Surrogate-model predictions

[estimated HSE06] Cu2O in Pn-3m, first-neighbour pair formed by one Na atom in place of a host Cu atom and Ti substituting for Cu (remark: shallow levels aren't counted): transition level above valence band (+1/0) = 1.85 eV
[surrogate HSE06] zinc-blende GaAs, Br_As-O_As complex (remark: shallow levels aren't counted): ε(+1/-1) referenced to the valence band edge = 1.34 eV
[surrogate HSE06] polar orthorhombic HfO2, Al_Hf-Na_i pair (remark: shallow levels aren't counted): transition level above valence band (-1/-2) = 5.95 eV
[surrogate HSE06] wurtzite AlN, K on Al's site next to interstitial N (remark: shallow levels aren't counted): position of the +1/0 level above the VBM = 1.55 eV
[estimated HSE06] α-Al2O3 in R-3c, complex of substitutional calcium on the aluminum sublattice and an extra, interstitial sodium atom (remark: shallow levels aren't counted): ε(0/-2) above the valence band maximum = 7.91 eV
[surrogate HSE06] diamond (C), nearest-neighbor pair of an extra, interstitial Be atom and substitutional Ge on the C sublattice (remark: shallow levels aren't counted): ε(+1/0) referenced to the valence band edge = 3.26 eV
[ML-estimated HSE06] monoclinic ZrO2, vacancy left by a missing Zr atom and N on the O sublattice on neighbouring sites (remark: shallow levels aren't counted): +3/+1 level, VBM-referenced = 1.99 eV
[ML-predicted HSE06] bixbyite In2O3, W replacing an In atom next to a Na atom at an interstitial site (remark: shallow levels aren't counted): energy of the +4/+3 transition above the valence band top = 2.23 eV